- GaP (F-43m), Ga on P's site: ML-r²SCAN with HSE06 band edges (remark: further charges may be stable) (+1/0) defect level above the top of the valence band 0.5 eV
- orthorhombic Cd4CoCu3Rb4S8 (Cmme): ML-r²SCAN+rVV10 predicted energy gap 1.0 eV
- cubic Ca3S4Sn (Pm-3m), v_S⁰ center, S-rich: ML-HSE06+D3 defect formation energy 3.9 eV
- interface of Al0.0625In0.9375P with Ga0.25In0.75P, (001) orientation, at the in-plane lattice constant of InP: ML-HSE06 + SOC (remark: this method failed a lab check) CBM of the second layer relative to the first layer 0.0 eV